Estimates, from a fitted model

Columns: ML-estimated forbidden gap [eV]; ML-estimated Debye temperature [kelvin]; ML-estimated static relative permittivity; ML-estimated room-temperature thermal conductivity [W/(m K)]
Ce3Sb4Pt3 | 0.17 237 27.3 1.72
NaBi3(BrO2)2 | 2.82 200 28.1 0.94
TlIn0.02Ga0.98S2 (C2/c) | 2.70 179 21.5 0.91
LaRbZnTe3 | 2.00 147 11.4 0.81
AsCaFH4S5 | 2.99 265 8.8 0.97
RbB3CuO6 | 2.97 382 5.3 3.52
Na2ZnP1.94As0.06O7 | 5.95 416 7.0 1.62
ISCl | 2.31 126 6.2 1.21
Na2GeBi2S6 | 1.74 209 25.6 0.70
S1.38Sc1.1Te0.62 | 1.25 295 18.0 2.92
In0.82Al1.18HgSe4 | 2.07 195 11.9 0.93
K2Er2Zr3O10 | 5.00 498 26.9 2.53
Sr2Sc1.3Nb0.7S6 | 1.48 312 29.0 1.11
In0.97Al0.03CuSe2 | 1.04 224 11.9 3.97
KEuI4 | 2.00 105 6.8 0.74
Sn0.92Ge0.08S | 1.16 223 31.6 0.98
IBr3 | 1.80 111 5.0 0.76
YbAlS3 | 2.22 291 12.4 1.65
KZnPSe4 | 2.54 178 8.5 1.07
LiSb3SrO6 | 3.16 250 10.9 1.44
CrBiS3 | 0.63 257 36.9 1.03
Ge0.92Sn0.08O2 | 4.44 534 11.3 18.6
Tl4CuSb2Cl12 | 1.74 145 16.0 0.371
LaCu0.4Te1.6Se0.4 (Pbcm) | 0.64 218 20.5 1.06